Calculated results with some random noise added

Task: estimate the approximate DFT-r2SCAN result for Ar_i migration in ordered zincblende InGaAs2 (q = 0) (remark: In r2SCAN, at the highest saddle, a mostly filled level lies 0.19 eV above the host's conduction edge, so with that method's gap the defect may not hold this charge there).
Answer: migration barrier (within the (0 0 1) plane) 0.57 eV